Surrogate-model predictions

* CdTe (space group F-43m), Ba migration by the interstitial mechanism, zinc-blende, charge +2: estimated r2SCAN migration enthalpy 0.99 eV
* bixbyite In2O3, +1 state of Fe in interstitial configuration: ML-r2SCAN rate-limiting migration barrier 0.64 eV
* α-quartz SiO2 (space group P3221), interstitial Li next to the O monovacancy: surrogate HSE06 (remark: shallow levels aren't counted) transition level for +3/+1 relative to the VBM 1.69 eV
* diamond cubic Si (space group Fd-3m), Ta on Si's site next to interstitial Mn: ML-predicted HSE06 binding energy of the pair in charge state 0 0.84 eV
* bulk 2H-MoS2, Ba on Mo's site next to Nb on Mo's site: ML-estimated HSE06 (remark: shallow levels aren't counted) E_C − ε(0/-1) 1.2 eV
* 4H-SiC (space group P63mc), one Mn atom in place of a host C atom adjacent to the Bi-on-Si substitution: ML-predicted HSE06 (remark: shallow levels aren't counted) E_C − ε(-1/-2) 0.29 eV
* ZrSiO4 (space group I41/amd), interstitial As atom in charge state +3, zircon-type: ML-estimated r2SCAN migration energy 1.3 eV
* wurtzite AlN, Lu replacing an Al atom beside Be on the Al site: ML-estimated HSE06 (remark: shallow levels aren't counted) transition level above valence band (+1/0) 0.21 eV
* monoclinic ZrO2, nearest-neighbor pair of a potassium interstitial and a missing oxygen atom: surrogate HSE06 binding energy of the +1 complex 0.59 eV
* zinc-blende GaP, Sn interstitial, q = +2: ML-predicted r2SCAN kinetic barrier to long-range diffusion 1.35 eV
* wurtzite ZnO, Ge at a Zn site next to Ta replacing a Zn atom: ML-HSE06 energy lowering upon pairing, Ge_Zn(+2) + Ta_Zn(+1) → Ge_Zn–Ta_Zn(+3) -0.61 eV
* zinc-blende InP, 1NN complex of the Ga-on-P substitution with the Ga-on-In substitution: ML-estimated HSE06 binding energy (positive if they attract) (Ga_In(0) + Ga_P(+4) → Ga_In–Ga_P(+4)) 0.48 eV